Estimates, from a fitted model

For each compound: ML-estimated volume per atom [Å³]; ML-estimated total thermal conductivity [W/(cm K)]
RbCs2Br3O9, 19.66, 0.008
TbTlMo2O8, 15.41, 0.020
Sr2VSe2ClO8, 15.75, 0.014
Co6GeC22S22, 21.5, 0.040
Bi4Ir2Se11, 24.7, 0.017
Ce5Hg7, 26.5, 0.09
MgCr1.3Rh0.7S4, 18.32, 0.028
Cs2Ta6SnCl18, 25.1, 0.013
Na3Ba3AlAs4 (space group P63mc), 29.4, 0.011
YSbRu, 21.2, 0.11
RhB2, 8.92, 0.49
LiVCdO4, 12.29, 0.030
SiMoP3Ge11, 18.86, 0.047
LiH3MoPO3, 11.41, 0.026
HLi2AuO2 (space group Pnnm, no. 58), 11.36, 0.017
Rb2ScPdF9, 16.04, 0.011
Na6Se11O36, 14.14, 0.030
titanium nitride fluoride, 11.14, 0.073
NaCrPb2F8, 14.47, 0.0079
AgH3F4 (space group R-3c, no. 167), 11.07, 0.012
Re3Co2O8 (space group C2/m, no. 12), 10.90, 0.048
K2RbCaSiF9, 15.81, 0.010
AgAs4H4C5ClO5, 14.46, 0.016
PbFCl-type NdSeF, 19.34, 0.027
Fe4CoB2Ge, 10.04, 0.12
Rb2FAu3, 25.8, 0.18
SrLi3Ho3MnSn4, 23.6, 0.015
Cu2V6Se6 (space group P63/m), 17.27, 0.022
Cs2Pt3N4, 21.2, 0.052
La2Si3O3N4 (space group P-421m, no. 113), 13.05, 0.055
BaZn2Pb2, 26.8, 0.22
CuSnB2H12, 10.37, 0.015